Surrogate-model predictions

tetragonal Ta2Se(001)/cubic YN(100) by surrogate r²SCAN+rVV10 (remark: this method failed a lab check: work of separation) → ideal work of separation 0.75 J/m^2
monoclinic ZrS3(001)/monoclinic LuNbO4(010) by surrogate r²SCAN+rVV10 → ideal work of separation 0.31 J/m^2
orthorhombic In4Se3(010)/tetragonal Cu2CdSiTe4(001) by surrogate r²SCAN+rVV10 → ideal work of separation 0.27 J/m^2
cubic ThTe(110)/cubic CaO(100) by surrogate r²SCAN+rVV10 (remark: this method failed a lab check: work of separation) → ideal work of separation 0.69 J/m^2
trigonal PtTe2(0001)/trigonal PtS2(0001) by surrogate r²SCAN+rVV10 (remark: this method failed a lab check: work of separation) → ideal work of separation 0.32 J/m^2
Sb(0001) on CdF2(110) (fluorite structure) by surrogate r²SCAN+rVV10 (remark: this method failed a lab check: a work of adhesion's change between two substrates) → ideal work of separation 0.54 J/m^2
hexagonal TaGe2(10-10)/cubic Ag2O(110) by surrogate r²SCAN+rVV10 (remark: this method failed a lab check: work of separation) → ideal work of separation 3.14 J/m^2
cubic SrS(100)/hexagonal AlN(10-10) by surrogate r²SCAN+rVV10 → ideal work of separation 0.81 J/m^2
cubic HfRu(110)/tetragonal SnO2(110) by surrogate r²SCAN+rVV10 (remark: this method failed a lab check: work of separation) → ideal work of separation 3.07 J/m^2
cubic LuPd(100)/cubic Nb3Au(100) by surrogate r²SCAN+rVV10 → ideal work of separation 3.47 J/m^2
Fm-3m K2PtCl6(110) on P-3m1 La2O3(0001) by surrogate r²SCAN+rVV10 → ideal work of separation 0.44 J/m^2
cubic PrMg(110)/tetragonal Pt3Ge(112) by surrogate r²SCAN+rVV10 → ideal work of separation 3.91 J/m^2